Machine-learning estimates, not calculations

With ML-estimated r²SCAN+rVV10, we obtain for P4<sub>1</sub>32 Mo<sub>3</sub>Al<sub>2</sub>C(100) grown on Fm-3m GeTe(100) (remark: this method failed a lab check: work of separation) a work of separation of 2.13 J/m².

Calculations on a Fe(110) coating on Sn-terminated SrSnO<sub>3</sub>(010) with ML-estimated r²SCAN+rVV10 (remark: this method failed a lab check: a work of adhesion's change between two substrates) yield a work of separation of 2.54 J/m².

With ML-estimated r²SCAN+rVV10, we obtain for Ga(010) on NiSi(011) (MnP structure) (remark: this method has passed no lab check, and failed one on pairs that react) a work of separation of 2.23 J/m².

Calculations on P63/mmc La(0001) on R-3m RbNdSe2(10-11) with ML-estimated r²SCAN+rVV10 (remark: this method failed a lab check: work of separation) yield a work of separation of 1.03 J/m².

With ML-estimated r²SCAN+rVV10, we obtain for I-42d SiO<sub>2</sub>(001) grown on R3m InSe(0001) a work of separation of 0.62 J/m².

Calculations on a Ce(111) coating on B<sub>2</sub>O<sub>3</sub>(01−11) with ML-estimated r²SCAN+rVV10 (remark: this method failed a lab check: a work of adhesion's change between two substrates) yield a work of separation of 0.97 J/m².

With ML-estimated r²SCAN+rVV10, we obtain for P6<sub>3</sub>/mmc Tm(0001) grown on R-3m KNdS<sub>2</sub>(10-11) (remark: this method failed a lab check: work of separation) a work of separation of 1.18 J/m².

Calculations on Pnma Sb2S3(100) on P-43m Cu3VSe4(110) with ML-estimated r²SCAN+rVV10 yield a work of separation of 0.54 J/m².

Calculations on Pnma NiGe(001) grown on R-3m RbErO<sub>2</sub>(10-14) with ML-estimated r²SCAN+rVV10 (remark: this method failed a lab check: work of separation) yield a work of separation of 1.13 J/m².

With ML-estimated r²SCAN+rVV10, we obtain for P63/mmc Ti2AlC(0001) on P-4m2 AlInAs2(100) [zincblende (110)] (remark: this method failed a lab check: work of separation) a work of separation of 2.81 J/m².

With ML-estimated r²SCAN+rVV10, we obtain for a Mg(0001) coating on N-terminated ε-TaN-structured TaN(11−21) (remark: this method has passed no lab check, and failed one on pairs that react) a work of separation of 2.22 J/m².

With ML-estimated r²SCAN+rVV10, we obtain for a V₃Sb(100)/potassium tetrachloroplatinate (001) junction (remark: this method failed a lab check: work of separation) a work of separation of 0.71 J/m².